Estimates, from a fitted model

Columns: ML-estimated elastic stiffness constant C11 [GPa]; ML-estimated Debye temperature [K]; ML-estimated polycrystalline Young's modulus [GPa]
GdTi0.97Nb0.03O3: 275 460 188
Sr3Ti3Sb2O12: 182 410 131
potassium thiogallate (KGaS2): 68 249 37.4
bismuth indium neodymium oxide (Bi3In2Nd3O12): 170 335 133
ZrAlCl2: 86 275 55
Cl6IIn: 18.3 143 15.2
MnSiNi2: 180 351 131
HoIr2B2C: 342 319 200
Ca3MnSb2O9: 229 498 174
NiO0.85S0.15: 282 518 201
rubidium silver bismuth bromide (Rb2AgBiBr6) (Fm-3m, #225): 40.5 138 21.7
FeAlCu2: 152 371 145
Cr3H8PbN2Cl15: 30.3 211 22.2
Fe8TaZr3 intermetallic: 233 411 203
Ir2SnTa intermetallic: 298 233 201
GaVO4: 223 514 144
CsF3Mg: 84 324 65
lanthanum hafnium oxide (La6Hf4O17): 266 420 208
Na9Ga4As3O18: 94 396 74
Pb0.23Bi0.77 intermetallic: 57 103 30.4
CeFe4Bi12 intermetallic: 97 165 70
HoInNi intermetallic: 132 246 95
Ni2DyGd2: 84 182 56
CoAg intermetallic: 169 279 119